Every entry in this file is a machine-learned estimate of what the listed functional would return, not a calculated or measured result. Some random noise has been added.

With exchange and correlation described by estimated r2SCAN+rVV10, the work of separation after relaxation for an overlayer of Pd(001) on SnO2(101) (rutile type) with 0.55 ML of F at the buried interface (remark: this method failed a lab check: a work of adhesion's change between two substrates) is about 2.0 J/m^2.
Here the bulk-to-interface segregation energy for Al on a host lattice site at the interface between Nb3Rh and Si(001) (remark: an idealized interface) is given by estimated r²SCAN as -1.51 eV.
In the estimated r²SCAN description of Bi on a host lattice site at the Cu (fcc)/Si(001) interface (remark: an idealized interface), the interfacial segregation energy is -0.9 eV.
The estimated HSE number for the incremental binding energy (separate cluster and interstitial minus the combined complex, all neutral) of the Hf_i defect attached to the dopant-decorated vacancy GaV in Ge is 2.8 eV.
The estimated r²SCAN functional places the work of separation after relaxation for a layer of Cr(110) on a substrate of N-terminated Ti3AlN(001) (antiperovskite type) with B impurities at 1.1e15 cm⁻² sandwiched between them (remark: not checked against measurements) at 4.8 J/m^2.
Estimated r2SCAN+rVV10 | Mg(0001) on MgO(001) (rock salt type) with 1.22 ML of Mn trapped beneath the film (remark: this method failed a lab check: a work of adhesion's change between two substrates) | work of separation (relaxed separated slabs minus the joined interface, per unit area, with the impurity on its preferred side) | 0.98 J/m^2
Method: estimated HSE; property: pairing energy (neutral pair from neutral constituents, energy cost of separating the pair); structure: a complex of the nickel interstitial and the vanadium interstitial in diamond-cubic Ge; value: 0.85 eV.
Based on estimated r²SCAN, the dopant segregation energy for an interface between WSi2 and Ge(001) containing a single Pd interstitial (remark: an idealized interface) is estimated at -1.68 eV.
The short answer is that the estimated HSE binding energy (positive if they attract) (between neutral defects) for niobium incorporated on the strontium sublattice neighboring a tungsten interstitial in antiferrodistortive strontium titanate is 4.1 eV.
The entry for RhSi(001) (FeSi type) covered first with 2.7 atoms/nm² of Mg and then with Cd(0001) (remark: not checked against measurements) records the estimated r²SCAN impurity-modified work of separation as 1.4 J/m^2.
The estimated r2SCAN+rVV10 value of the relaxed interfacial work of separation for Hf-terminated SrHfO3(101) (orthorhombic perovskite type) covered first with H at a coverage of 0.75 ML and then with Sn(100) (remark: this method failed a lab check: a work of adhesion's change between two substrates) is 0.44 J/m^2.
For a single Ag interstitial at the PtIn2/Si(001) interface (remark: an idealized interface), estimated r²SCAN gives the interfacial segregation energy as -1.88 eV.
